| compound | space group | functional | shear modulus [GPa] |
|---|---|---|---|
| FeRbKSi₄O₁₀ | C2 | ML-r²SCAN+U | 32.3 |
| CoTaZr | Imma | ML-r2SCAN | 60 |
| RhCrSrP₂ | I4̄m2 | ML-r2SCAN | 43.6 |
| Cu₄Mg₃Ti | P4mm | ML-r2SCAN | 43.4 |
| Ni₂AgF₆ | Amm2 | ML-r2SCAN | 29.9 |
| Cu₈Cr₇Ti₈SbO₃₂ | Fdd2 | ML-r²SCAN+U | 67 |
| Sc4SePS2 | P2/m | ML-r2SCAN | 63 |
| YPtAu2 | I-4m2 | ML-r²SCAN+rVV10 | 47.6 |
| NaLa12Sn2VO24 | P-1 | ML-r2SCAN | 43.3 |
| LuHf7Os8 | Pm-3m | ML-r2SCAN | 124 |
| CdRhLa | Imma | ML-r2SCAN | 26.7 |
| Sn₂Cu₂Ga₅Mn₄Pr₃ | Imm2 | ML-r2SCAN | 50 |